# Learned estimates of DFT results (not first-principles results)

Task: estimate the ML-r²SCAN result for CsSr7Si7H45 [Cm].
Answer: hole effective mass 2.42 m₀

Q: What does ML-r2SCAN+D3 give for Ga-Se-Te-Si glass (29 at.% Se, 19 at.% Te and 16 at.% Si, balance Ga) (remark: a learned potential made the glass)?
A: The E_form is -0.34 eV per atom.

Task: estimate the ML-r2SCAN+rVV10 result for IrBiXeF₁₂ [Cc, monoclinic].
Answer: estimated band gap 0.83 eV

Task: estimate the ML model of a dielectric-dependent hybrid with spin–orbit coupling result for the β-Al₀.₇₅In₀.₅Ga₀.₇₅O₃–β-(AlₓGa₁₋ₓ)₂O₃ (x = 0.375) heterointerface, coherently strained to (010)-oriented β-Al₀.₇₅Ga₁.₂₅O₃ (remark: this method failed a lab check).
Answer: CBO (second layer − the first layer) 0.95 eV

Task: estimate the ML-r²SCAN result for the (111) facet of Li₂BeSiSe₄ [I4̄2m, tetragonal].
Answer: specific surface energy 0.48 J m-2

Q: What does ML-r2SCAN with HSE06 band edges give for GaN(0001̄) covered by Mo₃Si (remark: this method failed a lab check)?
A: The n-type SBH is 0.58 eV.

Task: estimate the ML-HSE06 with spin–orbit coupling result for the Si₀.₅Ge₀.₄₃₇₅Sn₀.₀₆₂₅–Si₁₋ₓGeₓ (x = 0.25) heterointerface, coherently strained to (001)-oriented Ge (remark: this method failed a lab check).
Answer: CBO (second layer − the first layer) -0.33 eV

Q: What does ML-r²SCAN give for Be₄VIr₇O₄ [P3m1, trigonal]?
A: The ΔHf is -1.20 eV per atom.

Task: estimate the ML-r²SCAN result for the (211) facet of Mn₂CuIn [Fm3̄m, cubic].
Answer: electron work function 4.16 eV

Q: What does ML-r²SCAN give for a dilute Pd impurity in Pt?
A: The solution enthalpy referenced to the pure solute element is -0.21 eV.

Task: estimate the ML-r2SCAN+rVV10 result for monolayer SnSe₂/Ca₂N.
Answer: work of separation without relaxation 2.68 J m-2

Q: What does ML-HSE give for a F vacancy in RbRuF₅ [Cmce, orthorhombic] (remark: further charges may be stable)?
A: The transition level ε(0/-) measured from the VBM is 2.96 eV.

Task: estimate the ML-r2SCAN with HSE06 band edges result for an interstitial Bi atom in barylite-1O (BaBe₂Si₂O₇) (at the defect's most favorable μ limit) (remark: further charges may be stable).
Answer: defect formation energy with EF halfway between the VBM and CBM 5.56 eV

Task: estimate the ML-r2SCANh result for InMoN₃ [R3c, rhombohedral].
Answer: high-frequency relative permittivity 10.5

Task: estimate the ML-r2SCAN+rVV10 result for the (011) facet of Rb₂CuO₃ [Pnma, orthorhombic] (from the bulk band edges).
Answer: ionization energy 3.21 eV

Q: What does ML-r²SCAN give for the (221) surface of Ti2MnCr [Fm-3m]?
A: The electron work function is 3.69 eV.

Task: estimate the ML-r²SCAN result for the (211) surface of ScAl [Pm-3m].
Answer: specific surface energy 1.50 J m-2

Task: estimate the ML-r²SCAN result for the a-SiO₂/a-HfO₂ interface with Eu–U oxide interlayer (cation ratio 75:25) (remark: a learned potential made the glass; this method failed a lab check; the HfO2 is largely crystalline).
Answer: threshold voltage shift -0.301 V

Task: estimate the ML-r²SCAN result for Tb₃O₄F [C2/m, monoclinic].
Answer: bulk modulus B0 140 GPa

Task: estimate the ML-r2SCAN+rVV10 with HSE06 band edges result for interstitial Sb in AlSb₃Te₆ [R3̄m, rhombohedral] (at the defect's most favorable μ limit) (remark: further charges may be stable).
Answer: defect formation energy with EF halfway between the VBM and CBM 1.48 eV

Q: What does ML-r²SCAN give for a dilute Rh impurity in Cu?
A: The solution enthalpy referenced to the pure solute element is 0.00 eV.

Q: What does an ML model of a dielectric-dependent hybrid with spin–orbit coupling give for the β-AlₓIn₁₋ₓGaO₃ (x = 0.5)–β-(AlₓGa₁₋ₓ)₂O₃ (x = 0.125) heterointerface, coherently strained to (2̄01)-oriented β-Al₁.₅In₀.₂₅Ga₀.₂₅O₃ (remark: this method failed a lab check)?
A: The VBO (first layer − the second layer) is 0.48 eV.

Q: What does ML-r2SCAN+rVV10 give for Zr₃CBi [Cmcm, orthorhombic]?
A: The plasma energy ħω_p is 3.15 eV.

Q: What does ML-r²SCAN give for Y₄Lu₈TlGe₁₀Te₂ [Pmmm, orthorhombic]?
A: The estimated band gap is 0.00 eV.